Estimated by a model fitted to DFT

Q: What does ML-estimated HSE06 give for Nb on Al's site next to Si on Al's site in α-Al2O3 (R-3c)?
A: The binding energy (positive if they attract) (Nb_Al(+1) + Si_Al(+1) → Nb_Al–Si_Al(+2)) is -0.28 eV.

Q: What does estimated HSE06 give for the (Cu_i–In_Ge) defect complex in diamond-cubic germanium?
A: The binding energy (positive if they attract) (In_Ge(-1) + Cu_i(+1) → In_Ge–Cu_i(0)) is 0.37 eV.

Task: estimate the surrogate HSE06 result for Se on O's site next to Ti on Zr's site in monoclinic ZrO2 (P21/c).
Answer: binding energy (positive if they attract) (Se_O(+4) + Ti_Zr(0) → Se_O–Ti_Zr(+4)) 0.99 eV

Q: What does surrogate HSE06 give for the (Co_i–C_i) defect complex in bixbyite indium(III) oxide (Ia-3) (remark: shallow levels aren't counted)?
A: The transition level above valence band (+3/+2) is 1.7 eV.

Task: estimate the estimated HSE06 result for the (Ge_Ga–Ba_Ga) defect complex in zinc-blende gallium(III) arsenide.
Answer: binding energy (positive if they attract) (Fermi level at mid-gap) 0.4 eV

Q: What does ML-predicted HSE06 give for the (C_i–Al_In) defect complex in cubic indium(III) phosphide (F-43m) (remark: shallow levels aren't counted)?
A: The transition level above valence band (+1/0) is 0.59 eV.

Task: estimate the estimated HSE06 result for the (Ni_i–Li_i) defect complex in monoclinic hafnia (P21/c) (remark: shallow levels aren't counted).
Answer: transition level above valence band (+2/+1) 2.98 eV

Task: estimate the estimated HSE06 result for the (P_Zr–Ga_Hf) defect complex in HZO (Pc) (atomically ordered alloy).
Answer: binding energy (positive if they attract) (Ga_Hf(0) + P_Zr(+2) → Ga_Hf–P_Zr(+2)) 0.54 eV